Task: estimate the ML-r2SCAN+U result for a (111)-oriented surface of cobalt ferrite in Fd-3m.
Answer: surface formation energy 1.61 J/m²

Task: estimate the ML-PBEsol result for a (010)-oriented surface of HfN2Ta2 in Immm.
Answer: surface formation energy 2.15 J/m²